1. Ti3Mo/amorphous HfO2 interface: ML-r²SCAN (remark: a learned potential made the glass; this method failed a lab check) metal gate effective work function 3.59 eV
2. Pb3Ni/amorphous ZrO2 interface: ML-r²SCAN (remark: a learned potential made the glass; this method failed a lab check) metal gate effective work function 4.17 eV